Estimated by a model fitted to DFT

Q: What does surrogate hybrid DFT (HSE06) give for a missing silicon atom neighboring the lithium interstitial in 4H-silicon carbide?
A: The binding energy (positive if they attract) (v_Si(-2) + Li_i(+1) → v_Si–Li_i(-1)) is 3.35 eV.